Rough figures, taken from calculations and perturbed at random

Formula & Symmetry & System & Theory & (0/+) level relative to the valence band maximum [eV] \\
\hline
h-BN & P63/mmc & B on N's site next to interstitial H & approximate HSE06 & 0.37 \\